Surrogate-model predictions

monoclinic ZrO2, N on O's site next to W on Zr's site | estimated HSE06 | reaction energy gain for N_O(-1) + W_Zr(0) → N_O–W_Zr(-1) 0.2 eV
monoclinic HfO2, V_Hf-Fe_i complex | ML-HSE06 | binding energy (positive if they attract) (v_Hf(-4) + Fe_i(+2) → v_Hf–Fe_i(-2)) 4.64 eV
zinc-blende GaAs, Sn-on-Ga substitution directly beside substitutional Sb on the Ga site | ML-estimated HSE06 | binding energy of the pair in charge state +1 -0.35 eV
θ-Al2O3, Cl_O-Sr_Al pair | ML-HSE06 | binding energy in the neutral charge state 6.45 eV
β-Si3N4, nearest-neighbor pair of indium on the silicon site and a barium atom occupying a silicon site | ML-predicted HSE06 | binding energy when E_F lies at the valence band's top 0.81 eV
litharge-type SnO, 1NN complex of one Cu atom in an interstitial position with the Cr interstitial | ML-HSE06 | binding energy (positive if they attract) (between neutral defects) 0.41 eV
wurtzite GaN, As atom occupying a N site next to F at a N site | ML-HSE06 | binding energy (positive if they attract) (Fermi level at mid-gap) 0.21 eV
HfZrO4 (Pc), nearest-neighbor pair of a missing O atom and a Ba atom occupying a Hf site, an ordered alloy | estimated HSE06 | binding energy (positive if they attract) (Ba_Hf(-2) + v_O(+1) → Ba_Hf–v_O(-1)) 1.7 eV
orthorhombic Si2N2O, complex of a Cu_Si substitution and Na replacing a Si atom | ML-predicted HSE06 | association energy for Cu_Si(-1) + Na_Si(0) → Cu_Si–Na_Si(-1) 1.41 eV
4H-SiC (P63mc), nearest-neighbor pair of a Te atom occupying a Si site and O replacing a Si atom | ML-HSE06 | binding energy of the +1 complex 1.49 eV
rutile GeO2, nearest-neighbor pair of N in place of one O atom and La on the Ge site | surrogate HSE06 | binding energy of the pair in charge state -2 -0.87 eV
β-Ga2O3, molybdenum at a gallium site beside indium at a gallium site | surrogate HSE06 | fixed-charge binding energy (q = 0) 0 eV